lithium metaphosphate (R-3c)
functional: ML-r2SCANh
remark: without LO-TO splitting
top optical phonon: 1191 cm⁻¹

Ca₁₅Mg₁₅CuNiO₃₂ (P-1)
functional: ML-r2SCAN+U+rVV10
remark: without LO-TO splitting
top optical phonon: 603 cm⁻¹

LuCu6Ta7O22 (R-3)
functional: ML-r2SCAN
remark: without LO-TO splitting
top optical phonon: 875 cm⁻¹

Nb₂Te₂O₁₁ (R-3m)
functional: ML-r2SCAN+D4
remark: without LO-TO splitting
top optical phonon: 938 cm⁻¹

TlI2 (I4/mmm)
functional: ML-r2SCAN+rVV10
remark: without LO-TO splitting
top optical phonon: 138 cm⁻¹

Mg₂BeTe₃ (P1)
functional: ML-r2SCAN+rVV10
remark: without LO-TO splitting
top optical phonon: 419 cm⁻¹

MnCo₂Ir (Pmmm)
functional: ML-r2SCAN
remark: without LO-TO splitting
top optical phonon: 267 cm⁻¹

Mg₂InN (Cmcm)
functional: ML-r2SCAN
remark: without LO-TO splitting
top optical phonon: 555 cm⁻¹

GeV₂O₇ (Pban)
functional: ML-r2SCAN+rVV10
remark: without LO-TO splitting
top optical phonon: 1051 cm⁻¹

LaScAl₃Sb₅O₂₀ (P2₁/c)
functional: ML-HSE06
remark: without LO-TO splitting
top optical phonon: 849 cm⁻¹

Cu₄MgO₅ (P-4m2)
functional: ML-r2SCAN
remark: without LO-TO splitting
top optical phonon: 613 cm⁻¹

V2O(BO3) (P21/c)
functional: ML-r2SCAN+U
remark: without LO-TO splitting
top optical phonon: 1286 cm⁻¹

HfMn₇V₄Sb₄O₂₄ (P-1)
functional: ML-r2SCAN+U
remark: without LO-TO splitting
top optical phonon: 741 cm⁻¹

Ti₃Si₄Se (I-4m2)
functional: ML-r2SCAN
remark: without LO-TO splitting
top optical phonon: 437 cm⁻¹

NASICON LTP
functional: ML-r2SCAN
remark: without LO-TO splitting
top optical phonon: 1212 cm⁻¹

RbTlSnHgSe₄ (P4/n)
functional: ML-HSEsol
remark: without LO-TO splitting
top optical phonon: 249 cm⁻¹